Estimates, from a fitted model

For each compound: ML-estimated Young's modulus [GPa]; ML-estimated modulus of rigidity [GPa]; ML-estimated formation energy [eV/atom]; ML-estimated thermal conductivity k [W/(m K)]
Ce0.5La0.5B6 | 310, 131, -0.55, 48
TaGa$_2$ | 190, 75, -0.21, 14
Cd$_3$GeO | 46, 17.3, -0.40, 6.4
Na$_2$MgSi | 43, 17.9, -0.18, 2.5
AuS | 36, 14.0, -0.04, 4.1
Ta$_{0.54}$Mn$_{0.018}$Al$_{0.16}$Fe$_{0.282}$ | 250, 93, -0.22, 8
Zr$_6$Te$_3$As$_5$ | 120, 49.6, -1.21, 6.9
La$_3$Br$_2$ | 44, 16.7, -1.39, 10
TaTiNb$_3$Co | 180, 62, -0.12, 15
BN$_3$Ti$_4$ | 440, 184, -1.66, 31
Pr$_2$Ti$_2$O$_7$ | 220, 82, -3.62, 1.8
EuHf2 | 68, 27.3, -0.07, 9
TaLuWC$_3$ | 420, 175, -0.57, 13
Ga4Ni9 | 170, 62, -0.35, 26
La3.17Y0.83Mn2N0.94Ge4 | 120, 47.2, -0.87, 1.3
MnGe$_2$ | 150, 60, -0.07, 11
CeNb2Si2C | 240, 94, -0.71, 11
Gd$_2$SrAl$_{1.95}$V$_{0.05}$O$_7$ | 260, 109, -3.61, 3.3
Hf$_{0.08}$Ti$_{0.92}$O$_2$ | 240, 91, -3.30, 4.3
Dy3.17PrAu1.83 | 60, 21.8, -0.64, 6.1
Y$_2$C$_9$B$_{36}$N | 330, 138, -0.22, 29
Al$_3$W | 250, 107, -0.20, 7.3
Mg2.98Y0.02Sb2 | 40, 15.6, -0.49, 1.6
CsY$_{6.3}$Tb$_{2.7}$Cd$_4$S$_{18}$ | 66, 25.2, -1.95, 1.7
Sr$_3$Si$_4$P$_6$ | 90, 37.1, -0.80, 5.8
HoAl$_4$ | 100, 41.0, -0.34, 29
Zr$_3$GeC$_2$ | 280, 116, -1.02, 27
CaCu$_3$Sn$_4$O$_{12}$ | 230, 92, -1.77, 4.4
SnH$_{16}$Se$_3$O$_7$ | 22, 8.7, -0.83, 1.7
TmAsSe4 | 45, 18.0, -0.87, 1.4
Sc1.4Lu0.6Si2O7 | 200, 73, -3.54, 6.0
LiSi$_6$ | 140, 58, -0.07, 12